Please note that all values here are machine-learned estimates of the indicated method's results, not actual calculations or measurements. Some random noise has been added.

Note on Ir(001) on IrO2(110) with nitrogen at 0.55 monolayer coverage between them (remark: this method has passed no lab check, and failed one on pairs that react): relaxed work of separation (cost per unit area of detaching the film, with the impurity on the more favourable face) with ML-estimated r²SCAN+rVV10 is 1.19 J/m².
Going by ML-estimated r²SCAN, the relaxed work of separation (cost per unit area of detaching the film, with the impurity on the more favourable face) for C49-structured TiSi2(111) covered first with oxygen at a coverage of 0.62 ML and then with Al3Sc(111) (remark: not checked against measurements) should be about 0.5 J/m².
For a system consisting of Cr(110) on baddeleyite-structured HfO2(111) with 12.3 atoms of manganese per square nanometre between them (remark: not checked against measurements), the ML-estimated r²SCAN impurity-modified work of separation is 1.8 J/m².
Note that the ML-estimated r²SCAN+rVV10 relaxed work of separation (cost per unit area of detaching the film, with the impurity on the more favourable face) for an overlayer of Cu(111) on CaO(001) with an amount of fluorine equivalent to 0.13 ML at the buried interface (remark: this method failed a lab check: a work of adhesion's change between two substrates) is 0.8 J/m².
When an interface holding 1.3e15 atoms/cm² of hydrogen between Pt(111) and Nb2O5(111) (remark: not checked against measurements) is treated with ML-estimated r²SCAN, the relaxed film-substrate work of separation is 0.1 J/m².
If ML-estimated r²SCAN is used for a film of Cu(001) on TaSi2(0001) with hydrogen impurities at 8.5e14 cm⁻² at the interface (remark: not checked against measurements), the resulting work of separation (relaxed, with the impurity staying on whichever surface gives the lower energy) is 2.0 J/m².
Here the relaxed work of separation (impurity left on the energetically preferred surface) for the Mg(0001)/Ti2N(111) interface after the addition of chromium at 11.7 atoms per nm² (remark: not checked against measurements) is given by ML-estimated r²SCAN as about 2.4 J/m².
The ML-estimated r²SCAN relaxed separation work for an interface holding 1.1e15 atoms/cm² of oxygen between Al(111) and HfSi2(101) (remark: not checked against measurements) is about 0.3 J/m².
In this work, the relaxed work of separation for a layer of Au(111) on a substrate of OsO2(110) with a sheet density of 1.2e15 chromium atoms per cm² sandwiched between them (remark: not checked against measurements) at the ML-estimated r²SCAN level is 2.8 J/m².
Question: For an interface holding 1.4e15 atoms/cm² of chlorine between Ni(001) and baddeleyite-structured ZrO2(-111) (remark: this method failed a lab check: a work of adhesion's change between two substrates), what is the work of separation (relaxed separated slabs minus the joined interface, per unit area, with the impurity on its preferred side) in ML-estimated r²SCAN+rVV10? Answer: about 0.7 J/m².
At the ML-estimated r²SCAN+rVV10 level, the relaxed work of adhesion for the Al(111)-on-LaB6(111) interface carrying a sheet density of 1.2e15 sulfur atoms per cm² (remark: this method has passed no lab check, and failed one on pairs that react) is 1.15 J/m².
